Calculated results with some random noise added

crystal  space group  case  theory  result
β-Ga2O3  C2/m  nearest-neighbor pair of an O vacancy and Ge replacing a Ga atom  approximate HSE06  binding energy of the pair in charge state +1 0.9 eV
monoclinic HfO2  -  complex of substitutional W on the Hf site and Ca on the Hf sublattice at nearest-neighbour separation  approximate HSE06  complex binding energy, Ca_Hf(-2) + W_Hf(+1) → Ca_Hf–W_Hf(-1) 0.79 eV